Surrogate-model predictions

Formula & Method & Remark & Work of interfacial separation [J m-2] \\
\hline
Fm-3m Fe3Si(110) on P63mc AlN(0001)B & surrogate r2SCAN+rVV10 & this method failed a lab check: work of separation & 2.22 \\
film of Pd3B (001) on TiPtSn (110) & surrogate r2SCAN+rVV10 & this method failed a lab check: work of separation & 3.09 \\